Surrogate-model predictions

I4/m Ta4N5(001) on P42/ncm AuI(001) / ML-r²SCAN+rVV10 (remark: this method failed a lab check: work of separation) / separation work 0.69 J m-2
Cmc21 Si2N2O(100) on P-3m1 MgI2(0001) / ML-r²SCAN+rVV10 / separation work 0.22 J m-2
ZrIr₃(111) covered by Y₂C(0001) / ML-r²SCAN+rVV10 / separation work 3.57 J m-2
BaO(100) covered by CaZn₂P₂(101̄1) / ML-r²SCAN+rVV10 / separation work 1.01 J m-2
Fd-3m CoAl2O4(100) on P63/mmc CuScO2(11-22) / ML-r²SCAN+rVV10 / separation work 2.77 J m-2
Pnma Mg2SiO4(100) on I4122 CdAs2(110) / ML-r²SCAN+rVV10 / separation work 0.97 J m-2
Pd₇Se₄(110) covered by Mo₂GaC(0001) / ML-r²SCAN+rVV10 / separation work 3.62 J m-2
Sr₃Ti₂O₇(001) covered by AlInP₂(001) [zincblende (100)] / ML-r²SCAN+rVV10 / separation work 1.11 J m-2
Bi₂TeO₆(110) covered by CaCd₂As₂(101̄1) / ML-r²SCAN+rVV10 / separation work 1.12 J m-2
Er₂O₂Se(011̄1) covered by AgCl(100) / ML-r²SCAN+rVV10 / separation work 0.83 J m-2
RbN₃(100) covered by Nb₃Sn(111) / ML-r²SCAN+rVV10 (remark: this method failed a lab check: work of separation) / separation work 1.07 J m-2
TaAs(103) covered by Fe₃Al(100) / ML-r²SCAN+rVV10 / separation work 3.12 J m-2
P-6m2 MoC(10-10) on Im-3m Na(110) / ML-r²SCAN+rVV10 / separation work 1.76 J m-2
TiTe₂(0001) covered by NdB₆(111) / ML-r²SCAN+rVV10 / separation work 0.49 J m-2
Cu₂ZnGeSe₄(001) covered by Mo₂GaC(0001) / ML-r²SCAN+rVV10 (remark: this method failed a lab check: work of separation) / separation work 2.71 J m-2
Cu₂O(111) covered by CaCrO₄(110) / ML-r²SCAN+rVV10 / separation work 1.12 J m-2
MgBe₂N₂(0001) covered by AlSb(111)A / ML-r²SCAN+rVV10 / separation work 0.57 J m-2
BaMg₂As₂(0001) covered by Cu₃Au(111) / ML-r²SCAN+rVV10 (remark: this method failed a lab check: work of separation) / separation work 1.34 J m-2
Ag(110) covered by Cr₃C₂(101) / ML-r²SCAN+rVV10 / separation work 2.32 J m-2
RuO₂(101) covered by Sc₂C(0001) / ML-r²SCAN+rVV10 / separation work 4.63 J m-2
Sb(0001) on NaF(001) (rock salt structure) / ML-r²SCAN+rVV10 (remark: this method failed a lab check: a work of adhesion's change between two substrates) / ideal work of separation (W_sep) 0.19 J m-2
film of Os(0001) on YOF(0001) (rhombohedral oxyfluoride structure) / ML-r²SCAN+rVV10 (remark: this method failed a lab check: a work of adhesion's change between two substrates) / ideal work of separation (W_sep) 0.65 J m-2
film of Cu(111) on SrVO₃(110) (cubic perovskite structure) / ML-r²SCAN+rVV10 (remark: this method has passed no lab check, and failed one on pairs that react) / ideal work of separation (W_sep) 1.09 J m-2
Im-3m Mo(110) on Pnna BiTaO4(010) / ML-r²SCAN+rVV10 (remark: this method failed a lab check: work of separation) / separation work 1.01 J m-2
SrCl₂(111) covered by Pt₃Ge(101) / ML-r²SCAN+rVV10 (remark: this method failed a lab check: work of separation) / separation work 0.49 J m-2
TaN(101̄0) [P6̄m2] covered by Os(101̄0) / ML-r²SCAN+rVV10 / separation work 3.26 J m-2
KNbO₃(100) covered by SrHfO₃(101) / ML-r²SCAN+rVV10 / separation work 1.11 J m-2
BaZrN₂(001) covered by FeB(210) / ML-r²SCAN+rVV10 (remark: this method failed a lab check: work of separation) / separation work 1.04 J m-2
Si(100) covered by NdRhO₃(001) / ML-r²SCAN+rVV10 / separation work 2.82 J m-2
P213 PdGa(100) on P63/mmc Pt2B(0001) / ML-r²SCAN+rVV10 / separation work 3.19 J m-2
P21/c MoO2(010) on Cmcm MgTi2O5(001) / ML-r²SCAN+rVV10 (remark: this method failed a lab check: work of separation) / separation work 0.86 J m-2
YNi₂(100) covered by NbP(001) / ML-r²SCAN+rVV10 / separation work 3.61 J m-2